Formula	Space group	System	Functional	Remark	Result
LiErTe2	R-3m	(0001) surface, from the bulk band edges	ML-HSE	4f levels left out	ionisation energy 4.2 eV
AlPrTeO6(20-21) surface	P-31c, No. 163	-	an ML model of the study of adsorption in HSE06 (starting from r²SCAN's structures)	-	adsorption energy E_ads of H at the HSE06 level -1.3 eV
ZnSe3O9	Cc, No. 9	interstitial lithium atom	an ML model of the study of a defect (r²SCAN, against HSE06's band edges)	further charges may be stable	E_form (mid-gap Fermi level, growth conditions favoring the defect) 0.8 eV
Al5SiO2N5	P6_3mc, No. 186	-	ML-r²SCAN	without LO-TO splitting	ω_max(Γ) 933 cm-1
film of Cmcm BaPdS2(010) on P6_3/mmc Sc2O2S(0001)	-	-	ML-r²SCAN+rVV10 with HSE06 band edges	-	VBO (BaPdS2 relative to Sc2O2S) 1.1 eV
Cs3BAsP(010) surface	Cc, No. 9	-	ML-r²SCAN	-	ionisation energy 2.4 eV
Pt(001) bonded to Ni2Si(100)	-	-	ML-r²SCAN+rVV10	this method failed a lab check	work of separation (WoS) 4.2 J/m^2
Ni9Co7Ga21Zn5Ca	Cm, No. 8	-	ML-r²SCAN	-	G-modulus 61 GPa
KSr4SiS4	Pban	neutral K vacancy, K-rich	ML-r²SCAN	-	formation energy E_f 1.5 eV
scandium terbium oxide ScTbO3	P-3m1, No. 164	-	ML-r²SCANh	4f levels left out	predicted energy gap 5.3 eV
barium plutonium fluoride BaPuF6	R-3, No. 148	(01-12)-oriented surface	an ML model of the study of adsorption in HSE06 (starting from r²SCAN's structures)	-	adsorption energy E_ads of CO calculated with the HSE06 hybrid functional -0.1 eV
titanium manganese gallium germanide Ti3Mn3GaGe2	P-62m, No. 189	-	ML-r²SCAN	-	electron-phonon resistivity at 300 K 79 uOhm cm